Approximate values from a learned model for possibly hypothetical materials (not simulated directly)

At the ML-RPBE level, the (112) surface of RePdAl3 in Cmcm shows a ΔE$_{ads}$(OH) at the RPBE level of -0.83 eV. According to ML-r2SCAN, the (105) surface of SrMg12 in I4/mmm has an E$_{ads}$ of CO (r2SCAN) of -1.00 eV. According to ML-RPBE, Pd$_{2}$Th$_{3}$O$_{8}$(112) surface in I4/mmm, no. 139 has a ΔE_H (RPBE) of -1.06 eV. At the ML-RPBE level, Au$_{2}$Bi$_{2}$Zn$_{7}$Nb(11$\bar{2}$1) surface in P$\bar{3}$1m, no. 162 shows a ΔE_N (RPBE) of -0.30 eV. According to an ML model of the study of adsorption in HSE06 (starting from r2SCAN's structures), Mn$_{3}$Ni$_{2}$O$_{8}$(100) surface in C2/m, no. 12 has a DFT-HSE06 adsorption energy of atomic hydrogen of -0.59 eV. At the ML model of the study of adsorption in HSE06 (starting from r2SCAN's structures) level, AlNi$_{2}$Rh$_{2}$(101) surface in P4$_{2}$/mnm, no. 136 shows a DFT-HSE06 adsorption energy of atomic nitrogen of -0.31 eV. At the ML model of the study of adsorption in HSE06 (starting from r2SCAN's structures) level, AsTaO$_{4}$(010) surface in Pnna, no. 52 shows a HSE06 adsorption energy of OH of 2.19 eV. At the ML-r2SCAN level, PtCo$_{2}$(103) surface in I4/mmm, no. 139 shows a r2SCAN-calculated hydrogen adsorption energy ΔE_H of -0.54 eV. According to ML-RPBE, AuPt$_{3}$B(201) surface in C2/m, no. 12 has a ΔE_H (RPBE) of -0.30 eV. At the ML model of the study of adsorption in HSE06 (starting from r2SCAN+rVV10's structures) level, the (100) surface of Sn2Ge3Te5 in P-4b2 shows a DFT-HSE06 adsorption energy of atomic hydrogen of 0.65 eV. According to an ML model of the study of adsorption in HSE06+D4 (starting from r2SCAN's structures), Rh$_{8}$Ni$_{2}$La$_{3}$Ca$_{2}$Sr(10$\bar{1}$0) surface in P6$_{3}$/mmc, no. 194 has a ΔE$_{ads}$(CO) at the HSE06-D4 level of -2.95 eV. At the ML-RPBE level, NiTa$_{4}$P(010) surface in Pmc2$_{1}$, no. 26 shows a ΔE_H (RPBE) of -0.97 eV. According to ML-RPBE, ordered Zr$_{0.2}$Ti$_{0.8}$N(010) surface in Immm, no. 71 has a ΔE_C (RPBE) of 3.42 eV. At the ML model of the study of adsorption in HSE06 (starting from r2SCAN's structures) level, Ir$_{4}$Ru$_{3}$PdCd$_{8}$O$_{32}$(100) surface in Pmm2, no. 25 shows a DFT-HSE06 adsorption energy of atomic hydrogen of -2.13 eV. At the ML model of the study of adsorption in HSE06+D4 (starting from r2SCAN's structures) level, Nb$_{9}$CsC$_{6}$P$_{6}$(11$\bar{2}$2) surface in P$\bar{3}$1m, no. 162 shows a HSE06+D4 adsorption energy of oxygen of -0.46 eV. At the ML-r2SCAN level, Ti$_{5}$InSe$_{8}$(110) surface in C2/m, no. 12 shows an E$_{ads}$ of OH (r2SCAN) of -1.24 eV. At the ML model of the study of adsorption in HSE06+D4 (starting from r2SCAN's structures) level, AlCu$_{4}$(121) surface in I4/m, no. 87 shows a ΔE$_{ads}$(OH) at the HSE06-D4 level of -0.60 eV. At the ML-RPBE level, the (11-1) surface of Fe5Ga in C2/m shows a ΔE_O (RPBE) of -0.59 eV. At the ML model of the study of adsorption in HSE06+D4 (starting from r2SCAN's structures) level, InAu$_{4}$Ag$_{2}$(301) surface in I4/mmm, no. 139 shows a HSE06+D4 adsorption energy of hydrogen of 0.01 eV. At the ML model of the study of adsorption in HSE06+D4 (starting from r2SCAN's structures) level, SnMgO$_{3}$(01$\bar{1}$2) surface in R$\bar{3}$, no. 148 shows a ΔE$_{ads}$(OH) at the HSE06-D4 level of 1.12 eV. According to ML-BEEF-vdW, on RPBE's structures, the (321) surface of RuIr3In4 in Im-3m has a CO adsorption energy (BEEF-vdW) of -2.25 eV. At the ML-BEEF-vdW, on RPBE's structures level, the (40-3) surface of Fe3Ga4 in C2/m shows a COOH adsorption energy (BEEF-vdW) of -0.76 eV. According to ML-r2SCAN, SnSr(010) surface in Cmcm, no. 63 has an E$_{ads}$ of CO (r2SCAN) of -0.73 eV. At the ML-BEEF-vdW, on RPBE's structures level, Nb$_{4}$TaS$_{8}$(10$\bar{1}$1) surface in P6$_{3}$/mmc, no. 194 shows an energy of adsorption E$_{ad}$ of oxygen at the BEEF-vdW level of -1.39 eV. At the ML-RPBE level, NiCu$_{2}$Fe$_{3}$C$_{3}$(01$\bar{1}$5) surface in R$\bar{3}$m, no. 166 shows a ΔE_S (RPBE) of -1.29 eV. At the ML model of the study of adsorption in HSE06+D4 (starting from r2SCAN's structures) level, the (11-3) surface of Hf3Ta3Be24C20 in C2/m shows a ΔE$_{ads}$(CO) at the HSE06-D4 level of -1.87 eV. At the ML-RPBE level, the (211) surface of HfTiCo8Si2 in F-43m shows a ΔE$_{ads}$(CO) at the RPBE level of -1.93 eV. At the ML-RPBE level, Au$_{3}$Cu$_{2}$Pd$_{4}$(021) surface in C2/m, no. 12 shows a ΔE_H (RPBE) of -0.29 eV. According to ML-r2SCAN, PtCa(10$\bar{1}$0) surface in P6$_{3}$/mmc, no. 194 has an E$_{ads}$ of CO (r2SCAN) of -1.72 eV. According to an ML model of the study of adsorption in HSE06+D4 (starting from r2SCAN's structures), Ca$_{5}$Zn$_{2}$Si$_{3}$PdRh(010) surface in Cc, no. 9 has a ΔE$_{ads}$(CO) at the HSE06-D4 level of -1.80 eV. At the ML-RPBE level, the (110) surface of FeNb2Mo in F-43m shows a ΔE$_{ads}$(OH) at the RPBE level of -1.39 eV. At the ML model of the study of adsorption in HSE06+D4 (starting from r2SCAN's structures) level, RhCaGe$_{3}$(111) surface in Cmmm, no. 65 shows a ΔE$_{ads}$(CO) at the HSE06-D4 level of -1.71 eV.